A fitted model's guesses for possibly hypothetical materials.

We ran ML-DFT (r2SCAN) on HfSi2/GaN(0001) and found that its interface energy is 0.32 J/m². We ran ML-DFT (r2SCAN) on monoclinic Ca6Ag2N in C2/m, no. 12 and found that its bulk modulus is 31.3 GPa. We ran ML-r²SCAN with HSE06 band edges on a N interstitial (N(i)) in triclinic Ca4TiN4 in P-1, no. 2 (remark: further charges may be stable) and found that its transition level above valence band (0/-1) is 1.56 eV. We ran ML-r²SCAN+rVV10 on BiOI monolayer in contact with Y(0001) and found that its unrelaxed work of separation is 1.30 J/m². When the (001) surface of MgCu4Hg2TeSe6 in Cc is calculated with ML-RPBE, the adsorption energy of CO by RPBE is -0.30 eV. When the GaAs/Al0.75Ga0.25As0.6875P0.3125 heterojunction (substrate: In0.625Al0.375As(001)) is calculated with ML-HSE06+SOC (remark: this method failed a lab check), the electron barrier from the first layer into the second is 0.33 eV. When rhombohedral Na2GeS3 in R-3, no. 148 is calculated with ML-DFT (r2SCAN), the shear modulus is 11.4 GPa. When glassy K0.48Ti0.37Hf0.15O1.28 is calculated with ML-r²SCAN with HSE06's shift (remark: a learned potential made the glass; this method failed a lab check), the estimated Tauc gap is 4.63 eV.